Estimates, from a fitted model

For each compound: ML-estimated volume per atom [Å³]; ML-estimated shear modulus [GPa]; ML-estimated tensile modulus [GPa]; ML-estimated linear expansion coefficient [10⁻⁶/K]; ML-estimated Debye θ [K]
CoH5C5BrN3O2 = 12.37, 8.7, 22, 23, 263
CoH2SeO5 = 10.68, 23.9, 60, 17, 359
In2Ag2SeO3 = 15.59, 31.8, 80, 15, 241
Na2BeTe2 (P21) = 27.3, 11.5, 29, 26, 196
Li4P2Hg = 17.46, 24.8, 62, 21, 320
SrLi2Mg5Mn3Ge5 = 18.92, 40.9, 90, 18, 338
BeBa3Te4 = 36.1, 18.2, 46, 17, 173
ScO2 = 10.66, 88, 230, 8, 685